Approximate values: calculated results with some random noise added.

The approximate DFT (r2SCAN) value of the metastable transition level above valence band (0/-1) for Al on Si's site next to P on Si's site in Si2N2O (Cmc21) is 5.0 eV.
As for the S_As-v_As complex in cubic GaAs (remark: the host may rearrange around S_As–v_As(0); S_As–v_As can rearrange into a lower defect), the metastable transition level above valence band (+1/0) with approximate hybrid DFT (HSE06) comes out at 0.33 eV.
Approximate hybrid DFT (HSE06) metastable transition level above valence band (+7/+6) for the C_O-S_O complex in monoclinic HfO₂ (remark: C_O–S_O(+6) may not be converged; a level of C_O–S_O may be missing): about -0.83 eV.
Applied to Ge on Al's site next to La on Al's site in α-Al2O3 (R-3c), approximate hybrid DFT (HSE06) gives the metastable transition level above valence band (0/-1) as 5.05 eV.
Next is Hf on La's site next to interstitial O in hexagonal La2O3 (P-3m1), where approximate hybrid DFT (HSE06) puts the metastable transition level above valence band (-1/-2) at about 5.1 eV.
The short answer is that the approximate hybrid DFT (HSE06) metastable transition level above valence band (-1/-2) for P on Te's site next to P on Te's site in ZnTe (F-43m) (remark: a level of P_Te–P_Te(-1) may be missing; a lower state of P_Te–P_Te(-1) may be missing) is about -0.48 eV.
For reference, the approximate DFT (r2SCAN) metastable transition level above valence band (-1/-2) for the Si_Hf-Si_Hf complex in HfZrO₄ (Pc, no. 7, an ordered alloy) (remark: some electrons of Si_Hf–Si_Hf(-2) may be the host's own) is about 4.2 eV.
If you need the metastable transition level above valence band (+1/0) for the Cd_In-v_P complex in zinc-blende InP, approximate hybrid DFT (HSE06) gives 0.41 eV.
Approximate DFT (r2SCAN) metastable transition level above valence band (-1/-2) for Si on Hf's site next to a vacancy of Hf in HfZrO4 (Pc, an ordered alloy) (remark: the host may rearrange around Si_Hf–v_Hf(-1)): 0.65 eV.
Property: metastable transition level above valence band (+3/+2); system: the N_O-Y_Zr complex in monoclinic ZrO₂ (P2₁/c, no. 14); approximate DFT (r2SCAN) value: 0.81 eV.
For the C_N-Li_Ga complex in hexagonal GaN (remark: C_N–Li_Ga can rearrange into a lower defect), the metastable transition level above valence band (-1/-2) at the approximate DFT (r2SCAN) level of theory is about 1.0 eV.
For Hᵢ in h-BN, approximate PBE0 gives the metastable transition level above valence band (+1/0) as 4.47 eV.
Q: What is the approximate DFT (r2SCAN) metastable transition level above valence band (-1/-2) for the Hᵢ-Hᵢ complex in fluorite CaF₂? A: about 5.2 eV.
For Ga on Zr's site next to a vacancy of O in monoclinic ZrO2 (P21/c), the metastable transition level above valence band (+1/0) at the approximate DFT (r2SCAN) level of theory is about 3.83 eV.
